Surrogate-model predictions for real and hypothetical materials (not calculations).

Tl3Sn gate electrode on HfSiO4 by ML-r2SCAN (remark: a learned potential made the glass; this method failed a lab check) -> effective work function 4.08 eV
Ir3Ru on amorphous ZrO2 by ML-r2SCAN (remark: a learned potential made the glass; this method failed a lab check) -> effective work function 4.74 eV
Pt3Y gate electrode on ZrO2 by ML-r2SCAN (remark: a learned potential made the glass; this method failed a lab check) -> effective work function 4.41 eV
crystalline Pt3W on amorphous ZrO2 by ML-r2SCAN (remark: a learned potential made the glass; this method failed a lab check) -> effective work function 4.71 eV
Mo3Zn on amorphous SiO2 by ML-r2SCAN (remark: a learned potential made the glass; this method failed a lab check) -> effective work function 4.03 eV
largely disordered TiZn on amorphous Al2O3 with 7 O/nm² between them by ML-r2SCAN (remark: a learned potential made the glass; this method failed a lab check) -> effective work function 4.08 eV
La3Au gate electrode on SiO2 by ML-r2SCAN (remark: a learned potential made the glass; this method failed a lab check) -> effective work function 3.14 eV
crystalline Ru3Pd gate electrode on HfO2, with 2 O/nm² at the interface by ML-r2SCAN (remark: a learned potential made the glass; this method failed a lab check) -> effective work function 4.94 eV
LaW gate electrode on ZrO2 by ML-r2SCAN (remark: a learned potential made the glass; this method failed a lab check) -> effective work function 3.55 eV
crystalline TaTc on amorphous HfSiO4 by ML-r2SCAN (remark: a learned potential made the glass; this method failed a lab check) -> effective work function 4.29 eV
IrTl gate electrode on HfO2 by ML-r2SCAN (remark: a learned potential made the glass; this method failed a lab check) -> effective work function 4.04 eV
GaZr gate electrode on ZrO2, with 2 O/nm² at the interface by ML-r2SCAN (remark: a learned potential made the glass; this method failed a lab check) -> effective work function 3.77 eV
Ga3Co on amorphous HfO2 with 7 O/nm² between them by ML-r2SCAN (remark: a learned potential made the glass; this method failed a lab check) -> effective work function 4.44 eV
Mn3Zr on amorphous Al2O3 with 2 O/nm² between them by ML-r2SCAN (remark: a learned potential made the glass; this method failed a lab check) -> effective work function 3.85 eV
HfPt gate electrode on HfSiO4 by ML-r2SCAN (remark: a learned potential made the glass; this method failed a lab check) -> effective work function 4.08 eV
crystalline Ni3Ir gate electrode on ZrO2 by ML-r2SCAN (remark: a learned potential made the glass; this method failed a lab check) -> effective work function 4.67 eV
crystalline RhTaN2 gate electrode on HfO2 by ML-r2SCAN (remark: a learned potential made the glass; this method failed a lab check) -> effective work function 4.40 eV
Sc3Nb on amorphous HfO2 by ML-r2SCAN (remark: a learned potential made the glass; this method failed a lab check) -> effective work function 3.35 eV
Mg3Ru gate electrode on HfO2 by ML-r2SCAN (remark: a learned potential made the glass; this method failed a lab check) -> effective work function 3.26 eV
Pt3La gate electrode on HfO2, with 2 O/nm² at the interface by ML-r2SCAN (remark: a learned potential made the glass; this method failed a lab check) -> effective work function 4.53 eV
crystalline Mo3OsN4 gate electrode on SiO2 by ML-r2SCAN (remark: a learned potential made the glass; this method failed a lab check) -> effective work function 4.19 eV
BaNi on amorphous Al2O3 by ML-r2SCAN (remark: a learned potential made the glass; this method failed a lab check) -> effective work function 3.26 eV
crystalline Zr3TaN4 on amorphous ZrO2 with 7 O/nm² between them by ML-r2SCAN (remark: a learned potential made the glass; this method failed a lab check) -> effective work function 4.08 eV
Ta3Pt gate electrode on HfO2 by ML-r2SCAN (remark: a learned potential made the glass; this method failed a lab check) -> effective work function 3.80 eV
Ag3Y gate electrode on ZrO2 by ML-r2SCAN (remark: a learned potential made the glass; this method failed a lab check) -> effective work function 3.64 eV
crystalline Pd3Ir gate electrode on Al2O3 by ML-r2SCAN (remark: a learned potential made the glass; this method failed a lab check) -> effective work function 5.26 eV
crystalline Cu3W gate electrode on HfSiO4 by ML-r2SCAN (remark: a learned potential made the glass; this method failed a lab check) -> effective work function 4.34 eV
largely disordered La3Tc gate electrode on ZrO2 by ML-r2SCAN (remark: a learned potential made the glass; this method failed a lab check) -> effective work function 3.50 eV
largely disordered NiSr gate electrode on HfO2, with 7 O/nm² at the interface by ML-r2SCAN (remark: a learned potential made the glass; this method failed a lab check) -> effective work function 3.47 eV
Zn3Pt on amorphous ZrO2 by ML-r2SCAN (remark: a learned potential made the glass; this method failed a lab check) -> effective work function 3.94 eV
Y3Ba gate electrode on HfO2 by ML-r2SCAN (remark: a learned potential made the glass; this method failed a lab check) -> effective work function 3.23 eV
Cr3Ru gate electrode on SiO2 by ML-r2SCAN (remark: a learned potential made the glass; this method failed a lab check) -> effective work function 4.12 eV